The following values are all machine-learning estimates of the named functional's results, rather than calculations or measurements. Some random noise has been added.

ML-HSE06 puts the complex binding energy (positive = bound) for neutral defects for the Pd_Si–P_Si center in diamond cubic Si at about 2.1 eV.
The ML-r²SCAN number for the minimum segregation energy (interface minus semiconductor interior, at the most favourable site) of the Ti_i defect at an interface site in the Ta<sub>2</sub>Ni (relaxed from COD 1524530)/Ge(001) stack (remark: an idealized interface) is about -2.6 eV.
The ML-HSE06 value of the pair binding energy for neutral defects (positive if bound) for the Pd_Si-Ag_Ge complex in zinc-blende Si₀.₅Ge₀.₅ (an ordered alloy) is about 0.7 eV.
Method: ML-HSE06; property: total vacancy-dopant binding energy; structure: a vacancy decorated with one C and three Ga on adjacent substitutional sites in Si (remark: all defects neutral); value: about 4.1 eV.
The table lists the ML-HSE06 E$_{bind}$ (neutral defects, energy cost of separating the pair) for Mo on Ge's site next to interstitial Mn in diamond-cubic Ge (Fd-3m) as about 2.5 eV.
For the Eb (positive if bound) for neutral defects for a S vacancy defect complexed with a La atom occupying a Mo lattice site in 2H-molybdenum disulphide (P6_3/mmc), the ML-HSE06 value is 2.19 eV.
Modelling Li (bcc) on Si(001) with the Fe interstitial at the interface (remark: an idealized interface) with ML-r²SCAN, one finds that the best-site segregation energy is -0.9 eV.
The ML-r²SCAN functional places the best-site segregation energy (interface minus semiconductor interior) for an extra C atom between lattice sites where ScPt meets Si(111) (remark: an idealized interface) at -1.74 eV.
In ML-HSE06, the E$_b$ for neutral defects (isolated defects minus complex) associated with a Ti-site vacancy neighboring a Pd interstitial defect in antiferrodistortive SrTiO$_3$ is about 7.5 eV.
The predicted complex binding energy for neutral defects (> 0 is attractive) for a pair made of Ti-site Cd and interstitial Fe in antiferrodistortive STO, using ML-HSE06, is about 3.54 eV.
For the vanadium interstitial located at the SiGe(001)/La<sub>5</sub>Si<sub>3</sub> boundary (remark: an idealized interface), the interface segregation energy at the ML-r²SCAN level of theory is -1.48 eV.
Next is the Cr(110)/MgO(110) (rock salt structure) interface with F at a coverage of 1/2 ML (remark: this method failed a lab check: a work of adhesion's change between two substrates), where ML-r2SCAN+rVV10 puts the work of separation at 1.5 J/m2.
For Sr at the B position complexed with a Mn interstitial defect in c-BN, the E_bind (isolated defects minus complex) for neutral defects expected from ML-HSE06 is 5.3 eV.
Using ML-HSE06, we find that the E_bind for neutral defects (energy released on pairing) for a nearest-neighbor Au_Si–Zn_Ge pair in zinc-blende Si0.5Ge0.5 (ordered alloy phase) is 1.2 eV.
If ML-HSE06 is used for interstitial B next to interstitial Na in rutile SnO2 (P42/mnm), the resulting binding energy (positive if they attract) (between neutral defects) is 0.57 eV.
The ML-HSE06 number for the pairing energy (energy released on pairing) for neutral defects of Na_Zn–Ru_i in cubic zinc sulfide is about 3.8 eV.
